Machine-learning estimates, not calculations

Formula	Symmetry	Case	Functional	Remark	Result
rhombohedral perovskite LAO	-	Hf-Sn pair (HfAl–SnLa)	estimated hybrid DFT (HSE06)	shallow levels aren't counted	(2+/0) CTL above the VBM 3.67 eV
wurtzite beryllium oxide	P6₃mc, #186	F-Na pair (FO–NaBe)	ML-estimated hybrid DFT (HSE06)	shallow levels aren't counted	(+/0) CTL above the VBM 0.46 eV
bixbyite In2O3	Ia-3	As on O's site next to Ti on In's site	surrogate hybrid DFT (HSE06)	shallow levels aren't counted	(4+/2+) CTL above the VBM 1.28 eV
InGaZnO₄ (IGZO)	P2/m, #10	Ga-W pair (GaZn–WIn), alloy with ordered site occupancy	ML-hybrid DFT (HSE06)	shallow levels aren't counted	(4+/3+) CTL above the VBM 1.78 eV
monoclinic HfO2	P21/c	Cd on Hf's site next to N on O's site	ML-hybrid DFT (HSE06)	shallow levels aren't counted	(4+/3+) CTL above the VBM 0.26 eV
cubic Sc2O3	Ia-3	Ti on Sc's site next to interstitial K	ML-estimated hybrid DFT (HSE06)	shallow levels aren't counted	(2+/+) CTL above the VBM 3.71 eV
diamond cubic silicon	Fd3̄m, #227	Pd-F pair (Pd_Si–Fᵢ)	estimated hybrid DFT (HSE06)	shallow levels aren't counted	acceptor ionization energy (0/-) 0.87 eV
β-gallium(III) oxide	C2/m, #12	C-F pair (C_Ga–Fᵢ)	ML-hybrid DFT (HSE06)	shallow levels aren't counted	(2+/+) CTL above the VBM 0.46 eV
Si₂N₂O (disilicon dinitride oxide)	Cmc2₁, #36	Te-C pair (Te_N–Cᵢ)	surrogate hybrid DFT (HSE06)	shallow levels aren't counted	(3+/2+) CTL above the VBM 0.24 eV
rutile SnO2	P42/mnm	Li on Sn's site next to interstitial F	ML-estimated hybrid DFT (HSE06)	shallow levels aren't counted	(3-/4-) CTL above the VBM 2.81 eV
sphalerite zinc telluride	-	O-Te pair (OTe–TeZn)	surrogate hybrid DFT (HSE06)	shallow levels aren't counted	acceptor ionization energy (0/-) 1.51 eV
quartz (silica)	P3₂21, #154	B-Ca pair (BSi–CaSi)	ML-predicted hybrid DFT (HSE06)	shallow levels aren't counted	(2+/+) CTL above the VBM 0.13 eV
wurtzite aluminum nitride	P6₃mc, #186	Nb-Sc pair (NbAl–ScAl)	ML-predicted hybrid DFT (HSE06)	shallow levels aren't counted	acceptor ionization energy (0/-) 5.12 eV
diamond-cubic germanium	Fd3̄m, #227	S-Be pair (S_Ge–Beᵢ)	ML-predicted hybrid DFT (HSE06)	shallow levels aren't counted	(2+/0) CTL above the VBM 0.35 eV
HfSiO4	I41/amd	B on Si's site next to Nb on Hf's site	ML-hybrid DFT (HSE06)	shallow levels aren't counted	(+/0) CTL above the VBM 0.72 eV
4H-silicon carbide	P6₃mc, #186	F-Ga pair (FC–GaC)	ML-predicted hybrid DFT (HSE06)	shallow levels aren't counted	acceptor ionization energy (0/-) 3.11 eV
h-boron nitride	-	As-Sn pair (AsB–SnB)	ML-estimated hybrid DFT (HSE06)	shallow levels aren't counted	acceptor ionization energy (0/-) 3.6 eV
m-zirconium dioxide	-	Sr-Mn pair (Sr_Zr–Mnᵢ)	ML-estimated hybrid DFT (HSE06)	shallow levels aren't counted	(2-/3-) CTL above the VBM 4.97 eV
zincblende gallium phosphide	-	Sn-Cr pair (Sn_Ga–Crᵢ)	estimated hybrid DFT (HSE06)	shallow levels aren't counted	(2+/+) CTL above the VBM 0.91 eV
2H-molybdenum disulphide	P6₃/mmc, #194	Be-P pair (BeMo–PMo)	ML-hybrid DFT (HSE06)	shallow levels aren't counted	acceptor ionization energy (0/-) 0.23 eV
HfZrO4	Pc	Fe on Hf's site next to W on Hf's site, an ordered alloy	surrogate hybrid DFT (HSE06)	shallow levels aren't counted	(2-/3-) CTL above the VBM 4.95 eV
cubic zinc selenide	-	C-H pair (C_Se–Hᵢ)	ML-hybrid DFT (HSE06)	shallow levels aren't counted	acceptor ionization energy (0/-) 0.44 eV
beta-silicon nitride	-	Sn-vacancy pair (SnSi–VSi)	ML-hybrid DFT (HSE06)	shallow levels aren't counted	(-/2-) CTL above the VBM 1.76 eV
zincblende boron arsenide	-	F-F pair (F_As–Fᵢ)	surrogate hybrid DFT (HSE06)	shallow levels aren't counted	acceptor ionization energy (0/-) 1.44 eV